Estimated by a model fitted to DFT

Compound & Theory & Remark & W_sep [J/m2] \\
\hline
hexagonal C (0001) on Ba2SnO4 (001) & estimated r2SCAN+rVV10 & this method failed a lab check: work of separation & 0.4 \\
Ti (0001) on ScSi (001) & estimated r2SCAN+rVV10 & - & 3.29 \\
Pb (100) on cubic La (100) & estimated r2SCAN+rVV10 & - & 1.83 \\
K (100) on GeS (001) & estimated r2SCAN+rVV10 & this method failed a lab check: work of separation & 0.79 \\
LaMg (111) on B13C2 (0001) & estimated r2SCAN+rVV10 & - & 4.33 \\
MoGe2 (101) on CrSb (0001) & estimated r2SCAN+rVV10 & - & 2.47 \\
NbAs (001) on SiC (100) (F-43m) & estimated r2SCAN+rVV10 & this method failed a lab check: work of separation & 5.28 \\
Pnma CaSnO3(010) on P4/nmm Bi2OS2(001) & estimated r2SCAN+rVV10 & - & 1.26 \\
Cu (110) on NbSe3 (10-1) & estimated r2SCAN+rVV10 & - & 1.2 \\
Ti6Ge5 (110) on hexagonal NbN (10-10) & estimated r2SCAN+rVV10 & - & 2.66 \\
Pm-3m TbHg(111) on Pnnm RuSb2(110) & estimated r2SCAN+rVV10 & this method failed a lab check: work of separation & 2.43 \\
MgTe (10-10) on TeO2 (100) & estimated r2SCAN+rVV10 & - & 0.96 \\
HoTl (111) on Nb3Si2 (110) & estimated r2SCAN+rVV10 & - & 3.15 \\
YRh2 (110) on Cu3Au (110) & estimated r2SCAN+rVV10 & - & 3.86 \\
Mo3Al2C (110) on SrTiO3 (110) & estimated r2SCAN+rVV10 & this method failed a lab check: work of separation & 1.86 \\
Na (100) on CsPbF3 (100) & estimated r2SCAN+rVV10 & this method failed a lab check: work of separation & 0.46 \\
TbHg (111) on rhombohedral Ga2O3 (0001) & estimated r2SCAN+rVV10 & this method failed a lab check: work of separation & 3.36 \\
Mo2C (101) covered by Sn (100) & estimated r2SCAN+rVV10 & this method has passed no lab check, and failed one on pairs that react & 2.5 \\
Hf3Ge2 (100) on WC (10-11) & estimated r2SCAN+rVV10 & - & 4.2 \\
P42/mnm MoO2(101) on Fm-3m La(100) & estimated r2SCAN+rVV10 & - & 3.4 \\
R-3m PtCoO2(0001) on Fd-3m HfW2(100) & estimated r2SCAN+rVV10 & - & 6.8 \\
TiSi2 (010) (Cmcm) on B (01-12) & estimated r2SCAN+rVV10 & this method failed a lab check: work of separation & 4.19 \\
Tc (10-10) on Nb (111) & estimated r2SCAN+rVV10 & - & 4.79 \\
TiO2 (101) (I41/amd) on P (010) & estimated r2SCAN+rVV10 & - & 0.32 \\
Pt2Ge (10-11) on Nb2Se3 (10-1) & estimated r2SCAN+rVV10 & - & 1.21 \\
Fm-3m ZrB12(100) on I4/mmm TiH2(112) & estimated r2SCAN+rVV10 & - & 2.71 \\
P21212 Pd7Se4(010) on Pm-3m RuAl(110) & estimated r2SCAN+rVV10 & - & 3 \\
CoSi (100) on PmPo (100) & estimated r2SCAN+rVV10 & - & 2.2 \\
Fd-3m LuRh2(110) on Fd-3m YIr2(110) & estimated r2SCAN+rVV10 & - & 5 \\
Fe3C (110) on Ag (100) & estimated r2SCAN+rVV10 & - & 2.33 \\
TiAlN2 (110) [rock salt (100)] on Y2C3 (100) & estimated r2SCAN+rVV10 & - & 1.57 \\
Cmc21 WP2(010) on Fddd TiSi2(001) & estimated r2SCAN+rVV10 & - & 2 \\